Surrogate-model predictions for real and hypothetical materials:

compound, space group, method, remark, result
a-HfMgOx (Hf:Mg = 56:44), -, ML-r²SCAN+rVV10, a learned potential made the glass, modulus of elasticity 143 GPa
Cs7KV4Se12, P-31m, ML-r2SCAN, -, mean linear CTE at 300 K 26.2 ppm/K